At the ML-r2SCAN meta-GGA level, SrMgIr2Al2 in P-3m1 shows a formation energy with spin-orbit coupling of -0.65 eV/atom. At the ML-r2SCAN meta-GGA level, Sc$_{2}$MnRu in No. 225 shows a reflectance (650 nm) of 49.5 %. At the ML-r2SCAN meta-GGA level, FeCuC in P3m1 shows a volume of 10.21 Å³ per atom. According to ML-r2SCAN meta-GGA, Yb4Ni13C4 in Cmmm has a mean interband ε2 from 800 to 2500 nm of 37.9. According to ML-r2SCAN meta-GGA, TaSi in No. 198 has a hydrostatic bulk modulus of 204 GPa. At the ML-r2SCAN meta-GGA level, Mg2Co6Ge in Immm shows a unscreened plasma energy of free electrons of 4.03 eV. At the ML-r2SCAN meta-GGA level, Sr$_{3}$In$_{2}$Sn$_{3}$ in No. 63 shows a least unscreened plasma energy over polarisations of 1.57 eV. According to ML-r2SCAN meta-GGA, ScPdZn$_{2}$ in No. 139 has a reflectance (633 nm) of 57.2 %.